# Neural-network predictions for real and hypothetical materials

rhombohedral GaBi3Sb4PbO17 in No. 160
functional: ML-DD-r2SCANH with spin-orbit coupling
bandgap difference (lowest direct − fundamental, DD-r2SCANH): 0.18 eV

Sr2GaNbO6 in R-3
functional: ML-DD-r2SCANH with spin-orbit coupling
bandgap difference (lowest direct − fundamental, DD-r2SCANH): 0.01 eV